Surrogate-model predictions

Within ML-estimated r²SCAN, W migration by the interstitial mechanism in HfO2 (Pca21) (polar orthorhombic, charge 0) is found to have a migration barrier of 2.36 eV.
Within ML-predicted HSE, Ga_O–Cu_Mg in B1 magnesium monoxide is found to have an association energy (energy cost of separating the pair) for E_F at the VBM of -0.14 eV.
Se_O–S_O in quartz (silicon(IV) oxide) (P3221) was studied in surrogate HSE, where its association energy (energy cost of separating the pair) for (S_O–Se_O)^{0} from S_O^{0} + Se_O^{0} equals 0.14 eV.
Na_i–Mn_Hf in hafnium(IV) silicate (I41/amd) was studied in estimated HSE (remark: shallow levels aren't counted), where its double donor level (+/2+) above E_v equals 0.68 eV.